At the ML-r2SCAN+rVV10 level, monoclinic AgBeAsS₄ in Pc shows a bulk elastic modulus of 47.4 GPa.

According to ML-r2SCAN+rVV10 on a learned potential's paths, aluminum vacancy diffusion in orthorhombic Al₂Se₃ in Pnma (ion charge: 3, path: the easiest) has an E_m of 0.90 eV.

According to ML-r2SCAN+rVV10 with HSE06 band edges, Ti(0001) on a CaCO₃(101̄4) substrate has an n-SBH of 2.30 eV.

At the ML-DFT-r2SCAN level, tetragonal Y₅IrIn₄ in P4/mmm shows a bulk elastic modulus of 68 GPa.